Machine-learning estimates for known or invented materials (not simulated directly).

Crystal & Symmetry & Case & Theory & Formation energy [eV] \\
\hline
Ba$_4$PdTi$_2$O$_{10}$ & Cmce & neutral $\mathrm{V_{O}}$, O-rich limit & ML-r²SCAN & 2.4 \\
SbTi$_3$C$_2$S$_2$ & P3m1 & neutral $\mathrm{V_{S}}$, S-rich limit & ML-r²SCAN & 2.6 \\
Ba4Ti3O10 & I4/mmm & neutral O vacancy, O-rich & ML-r²SCAN & 4.8 \\
Pr$_2$Mo$_2$O$_9$ & P2$_1$/c & neutral $\mathrm{V_{O}}$, O-rich limit & ML-HSE & 4.1 \\
Y$_2$Ga$_9$Sn & P4/mmm & neutral $\mathrm{V_{Sn}}$, Sn-rich limit & ML-r²SCAN & -0.1 \\
CuZn$_5$ & P-62m & neutral $\mathrm{V_{Zn}}$, Zn-rich limit & ML-r²SCAN & 0.4 \\
GdS & Cmcm & neutral $\mathrm{V_{Gd}}$, Gd-rich limit & ML-r²SCAN & 1.7 \\
LiYSi & P-62m & neutral $\mathrm{V_{Si}}$, Si-rich limit & ML-r²SCAN & 2.7 \\
Ti$_2$RhPtSnSb & R3m & neutral $\mathrm{V_{Pt}}$, Pt-rich limit & ML-r²SCAN & 3.8 \\
VCu$_2$O$_4$ & I4$_1$/a & neutral $\mathrm{Va_{V}}$, V-rich limit & ML-r²SCAN & 7.9 \\
alarsite (AlAsO$_4$) & - & neutral $\mathrm{V_{O}}$, O-rich limit & ML-r²SCAN & 3.2 \\
Ca$_2$ZnTiO$_5$ & Pnma & neutral $\mathrm{V_{Ti}}$, Ti-rich limit & ML-r²SCAN & 13.3 \\